Values estimated by a neural network for known or invented materials (not simulated directly).

When Y$_{3}$Co$_{6}$Si$_{2}$SnGe$_{3}$ (P$\bar{4}$m2, tetragonal) is calculated with ML-r²SCAN, the interband ε$_{2}$ averaged over 800–2500 nm is 29.0.